Surrogate-model predictions

estimated r2SCAN+rVV10 gives orthorhombic Ta3N5(001) on top of columbite MgNb2O6(100) an interface separation energy of 2 J m⁻².

estimated r2SCAN+rVV10 gives cubic LaPd3(110) on top of hexagonal CdS(11-20) (remark: this method failed a lab check: work of separation) an interface separation energy of 1.55 J m⁻².